Estimated by a model fitted to DFT

Calculations on I-42m Ag2BaGeS4(110) on P-1 In4Sn3O12(100) with ML-predicted r2SCAN+rVV10 yield a separation work of 1.4 J/m2. With ML-predicted r2SCAN+rVV10, we obtain for a film of trigonal MgO2H2(0001) on hexagonal WSe2(0001) a separation work of 0.24 J/m2.